Surrogate-model predictions

ML-predicted r2SCAN+rVV10 predicts that the MAX-phase Zr₂InN(0001)/orthorhombic FeP₂(001) interface (remark: this method failed a lab check: work of separation) has a work of interfacial separation of 4.3 J m-2.
ML-predicted r2SCAN+rVV10 gives the hexagonal Ni₃N(101̄1)/cubic RbGeI₃(100) interface (remark: this method failed a lab check: work of separation) a work of interfacial separation of 1.6 J m-2.
ML-predicted r2SCAN+rVV10 gives C2/m CuNbO3(021) on Fm-3m Li2Te(111) a work of interfacial separation of 0.8 J m-2.
ML-predicted r2SCAN+rVV10 gives the monoclinic AlNbO₄(001)/monoclinic Ga₂O₃(100) interface a work of interfacial separation of 0.9 J m-2.
ML-predicted r2SCAN+rVV10 gives the orthorhombic TiGe₂(001)/rhombohedral Ni₃Se₂(101̄1) interface a work of interfacial separation of 1.8 J m-2.
ML-predicted r2SCAN+rVV10 predicts that a film of Hf(0001) on AlN(101̄0) (wurtzite structure) (remark: this method failed its lab check) has a work of separation (WoS) of 2.8 J m-2.
ML-predicted r2SCAN+rVV10 gives the cubic AuZn(100)/hexagonal K₃Sb(101̄0) interface (remark: this method failed a lab check: work of separation) a work of interfacial separation of 0.9 J m-2.
ML-predicted r2SCAN+rVV10 gives Im-3m Nb(110) on P21/c Ca3WO6(010) (remark: this method failed a lab check: work of separation) a work of interfacial separation of 2.3 J m-2.